Estimates for ideal, clean interfaces

According to ML-predicted r²SCAN+rVV10, Pm-3m ScPd3(110) on Fm-3m PbTe(110) (remark: this method failed a lab check: work of separation) has an interfacial work of separation of 1.9 J m-2.

At the ML-predicted r²SCAN+rVV10 level, Pnma Sb2Se3(100) on P63/mmc LaSeF(10-12) shows an interfacial work of separation of 0.4 J m-2.

At the ML-predicted r²SCAN+rVV10 level, Sr(0001) on top of RbH(110) (remark: this method failed a lab check: work of separation) shows an interfacial work of separation of 0.5 J m-2.

According to ML-predicted r²SCAN+rVV10, PbZrO₃(001) on top of VFeSb(100) has an interfacial work of separation of 1.7 J m-2.

At the ML-predicted r²SCAN+rVV10 level, P6/mmm TaB2(0001) on Cmc21 Al4CO4(110) (remark: this method failed a lab check: work of separation) shows an interfacial work of separation of 1.4 J m-2.

According to ML-predicted r²SCAN+rVV10, SrZn₂P₂(10-11) on top of MgI₂(01-11) has an interfacial work of separation of 0.5 J m-2.

According to ML-predicted r²SCAN+rVV10, RuO₂(110) on top of PtSb(10-10) has an interfacial work of separation of 1.1 J m-2.

At the ML-predicted r²SCAN+rVV10 level, P6/mmm YbSi2(11-20) on R-3m Sr2NI(10-14) (remark: this method failed a lab check: work of separation) shows an interfacial work of separation of 0.8 J m-2.

At the ML-predicted r²SCAN+rVV10 level, AlB₂(10-11) on top of CsF(100) (remark: this method failed a lab check: work of separation) shows an interfacial work of separation of 0.7 J m-2.

According to ML-predicted r²SCAN+rVV10, Cs(110) on top of SrRuO₃(100) has an interfacial work of separation of 1.2 J m-2.

According to ML-predicted r²SCAN+rVV10, SrNb₄O₆(001) on top of ScAl₃(100) has an interfacial work of separation of 1.8 J m-2.

At the ML-predicted r²SCAN+rVV10 level, the Pb(001)–zinc blende-structured SiC(110) interface (remark: this method failed its lab check) shows an interfacial work of separation of 1.4 J m-2.

According to ML-predicted r²SCAN+rVV10, In(101) on top of PtAl(111) has an interfacial work of separation of 2.5 J m-2.

According to ML-predicted r²SCAN+rVV10, YPtSb(100) on top of AgAlTe₂(101) has an interfacial work of separation of 1.1 J m-2.

According to ML-predicted r²SCAN+rVV10, Ti₅Al₂C₃(0001) on top of SiC₂N₄(111) (remark: this method failed a lab check: work of separation) has an interfacial work of separation of 2.4 J m-2.

According to ML-predicted r²SCAN+rVV10, PdHg(110) on top of TaNi₃(100) has an interfacial work of separation of 3.2 J m-2.